Machine-learning estimates, not calculations

The first-neighbour pair formed by interstitial Li and the Cl_C substitutional defect in 4H-SiC [P63mc] was studied in surrogate HSE06, where its binding energy at E_F = mid-gap equals -0.01 eV.
Within estimated HSE06, a Ga atom occupying a Si site paired with P substituting for Si in Si-I is found to have a binding energy (attraction positive) for Ga_Si(-1) + P_Si(+1) → Ga_Si–P_Si(0) of 0.78 eV.
Ru_i^+4 in germanium was studied in ML-estimated r2SCAN, where its diffusion barrier equals 1.2 eV.
Within estimated HSE06, S in interstitial configuration [-2] in SnO (tetragonal) is found to have an activation energy for migration of 0.46 eV.
Within estimated HSE06, La replacing a Hf atom beside Be in place of one Hf atom in monoclinic HfO2 is found to have a binding energy for all-neutral constituents of 1.95 eV.
The nearest-neighbour configuration of a single Li interstitial and Si substituting for Al in wurtzite AlN [P63mc] was studied in ML-estimated HSE06, where its fixed-charge binding energy (q = +2) equals -0.57 eV.
Within ML-HSE06, the B_C-Sc_C pair in cubic diamond (C) is found to have a charge-conserving binding energy for B_C(-1) + Sc_C(0) → B_C–Sc_C(-1) of 0.18 eV.
As migration by the vacancy mechanism in ZrO2 [P21/c] (monoclinic, on O's site, paired with a vacancy of O, charge -1) was studied in ML-predicted r2SCAN, where its migration barrier equals 2.91 eV.
Lutetium in place of one germanium atom next to an oxygen vacancy in quartz-type GeO2 was studied in ML-HSE06 (remark: shallow levels aren't counted), where its ε(+1/-1) measured down from the conduction band edge equals 1.78 eV.
Within estimated HSE06, scandium at a tungsten site next to an extra, interstitial hydrogen atom in 2H-WS2 (remark: shallow levels aren't counted) is found to have a ε(0/-1) referenced to the valence band edge of 0.17 eV.
Within ML-HSE06, the Al_Ti-Ba_Ti pair in anatase TiO2 (remark: shallow levels aren't counted) is found to have an energy of the -1/-3 transition below the conduction band bottom of 1.74 eV.
A complex of the As_O substitutional defect and an extra Fe atom between lattice sites at nearest-neighbour separation in α-quartz SiO2 [P3221] was studied in surrogate HSE06, where its binding energy (attraction positive) for As_O(-1) + Fe_i(+1) → As_O–Fe_i(0) equals 2.16 eV.